crystal  space group  case  functional  remark  result
NaGaPbSi2As2  P-1  temperature: 300  ML-r2SCAN+rVV10  -  lattice contribution to the thermal conductivity at 300 K (directional average, single isotope per element, r2SCAN + BTE) 1.90 W/m·K
CaVSeF5  P-1  -  ML-r2SCAN+U and PBEsol+U  -  low-frequency dielectric constant 10.0
BaMgO2  P4/mmm  -  ML-DFT-r2SCAN  -  direction-averaged coefficient of linear thermal expansion (CLTE) at 300 K 14.9 10⁻⁶/K
Sr2MgTeO6  C2/m  at 300 K  ML-DFT-r2SCAN  -  lattice thermal conductivity without isotope scattering 2.28 W/m·K
CaMg6Ag2GeB2Pt12  P3m1  (01-14) surface  ML-DFT-r2SCAN  -  work function φ 4.32 eV
Ag2ScRuO5  P2_1/c  -  ML-DFT-r2SCAN  -  low-frequency dielectric constant 27.3
Ba2Sr2OSe2F2  I4/mmm  Ba_i diffusion, ion charge: 2, path: the easiest  ML-HSE06 on a learned potential's paths  -  diffusion energy barrier 0.54 eV
SrSn2F6  C2/m  -  ML-r2SCAN+rVV10  -  effective mass of electrons 0.80 mₑ
AlP0.9375Sb0.0625/GaP heterojunction, strained to GaAs0.875P0.125 (001)  -  -  ML-HSE06 + SOC  this method failed a lab check  barrier height for holes going from AlP0.9375Sb0.0625 to GaP -0.36 eV
mullite-type Bi2Al4O9(010)/rhombohedral Al2O3(0001) junction, fit 2  -  -  ML-r2SCAN+rVV10 with HSE06 band edges  -  barrier height for holes going from Bi2Al4O9 to Al2O3 0.28 eV
ScW–ZrO2 interface, with 2 interfacial O atoms per nm²  -  -  ML-DFT-r2SCAN  a learned potential made the glass  unrelaxed work of separation 4.50 J/m2
Hf4Mg4InGa7N16  I-4  -  ML-DFT-HSE06  -  formation energy from the elements -0.85 eV atom⁻¹
DyHfSbO6  P-1  -  ML-r2SCAN+rVV10  -  formation energy from the elements -3.07 eV atom⁻¹
P-3m1 Ge2Sb2Te5(0001) on Pnma LaYO3(001)  -  -  ML-r2SCAN+rVV10  this method failed a lab check  work of separation (WoS) 0.38 J/m2
PtSe2 monolayer supported on Re(0001)  -  -  ML-r2SCAN+rVV10 with HSE06 band edges  this method failed a lab check  Schottky barrier to the conduction band 1.05 eV
B3In5O12  Ia-3d  -  ML-r2SCANh  -  estimated energy band gap 3.53 eV
SnVF5  Immm  -  ML-r2SCAN+U  -  hole eff. mass 5.4 mₑ
Pd2PS10  P2_12_12  F-for-S substitution (F_S)  ML-r2SCAN+rVV10 with HSE06 band edges  further charges may be stable  (+1/0) donor level above the valence band 0.55 eV
α-Mg3Sb2(0001) covered by cubic RhSi(100)  -  -  ML-r2SCAN+rVV10 with HSE06 band edges  this method failed a lab check  Schottky barrier to the conduction band 0.32 eV
YMn5Au6  P42/mcm  -  ML-DFT-r2SCAN  -  ħω_p 4.24 eV
P2/c ScNbO4(11-1) on P42/mnm SnO2(110), fit 3  -  -  ML-r2SCAN+rVV10 with HSE06 band edges  -  barrier height for holes going from ScNbO4 to SnO2 -0.11 eV
CuAl on top of InP(110)  -  -  ML-DFT-r2SCAN  -  energy per unit interface area 0.95 J/m2
PbTiO3/KNbO3 heterojunction, strained to Ba0.5Sr0.5TiO3 (001)  -  -  an ML model of a dielectric-dependent hybrid + SOC  this method failed a lab check  barrier height for holes going from PbTiO3 to KNbO3 1.04 eV
KOH  Cmc21  (010) surface, from the bulk band edges  ML-DFT-HSE06  -  valence band maximum below the vacuum level 4.80 eV